A machine-learned model estimated all of the following values to approximate the stated functional; they are not calculations or measurements. Some random noise has been added.

As for the C_Si substitutional defect immediately neighbouring the Ge vacancy in SiGe, ordered as zinc blende (the real alloy is random) (remark: all defects neutral), the defect-defect binding energy with ML-estimated HSE06 comes out at about -0.4 eV.
Method: ML-estimated r2SCAN; property: interfacial work of separation; structure: an overlayer of Ag(001) on TaSi2(0001) (C40 structure) with 8.1e14 B atoms per square centimetre at the buried interface (remark: not checked against measurements); value: 1.6 J/m2.
The entry for Be on a host lattice site at the interface of LaSe (relaxed from COD 1539378) on Si(111) (remark: an idealized interface) records the ML-estimated r2SCAN segregation energy (dopant energy at the best interface site minus that inside the semiconductor) as about -1.54 eV.
The ML-estimated r2SCAN+rVV10 data give the relaxed work of separation for a layer of Al(111) on a substrate of HfC(110) (rock salt structure) with F at a coverage of 0.46 ML sandwiched between them (remark: this method has passed no lab check, and failed one on pairs that react) as about 2.63 J/m2.
We report the ML-estimated r2SCAN best-site segregation energy (interface minus semiconductor interior) for substitutional In at the Si(110) face beneath a layer of Sn (white tin) (remark: an idealized interface) as -1.0 eV.
With exchange and correlation described by ML-estimated HSE06, the trap binding energy (last interstitial only, all species neutral, positive if trapped) for Ge containing interstitial Ni attached to a vacancy decorated with one Si on adjacent substitutional sites is 3.91 eV.
Property: segregation energy; system: the N-on-Si substitution at the buried interface of Li-covered Si(111) (remark: an idealized interface); ML-estimated r2SCAN value: -2.7 eV.
For the nearest-neighbour configuration of Li on the Al sublattice and the C_O substitutional defect in θ-Al2O3, the ML-estimated HSE06 neutral binding energy (referenced to the two isolated neutral defects, positive if pairing is favoured) is 2.1 eV.
The ML-estimated HSE06 data give the binding energy (cost of moving the two defects far apart, all species neutral) for a pair of adjacent defects in SiGe comprising one Au atom in an interstitial position and Na at an interstitial site as 1.2 eV.
The ML-estimated HSE06 number for the pair binding energy (energy of the isolated neutral defects minus that of the neutral pair) of a complex of an empty Ge lattice site and vanadium occupying one Si site at nearest-neighbour separation in SiGe (F-43m) is 2.06 eV.
For Ga(010) bonded to NaF(001) (rock salt structure) with 4.8e14 atoms/cm² of N in between (remark: not checked against measurements), the ML-estimated r2SCAN work of separation after relaxation is 0.3 J/m2.
We consider Na occupying one Si site paired with the Fe interstitial at nearest-neighbour distance in SiGe, for which the ML-estimated HSE06 pair stabilization energy (energy saved by combining two neutral defects into a neutral complex) is about 1.8 eV.
With exchange and correlation described by ML-estimated HSE06, the complex binding energy (sum of the two neutral formation energies minus that of the neutral pair) for the As-on-Si substitution and interstitial Li on neighbouring sites in Si is 0.42 eV.
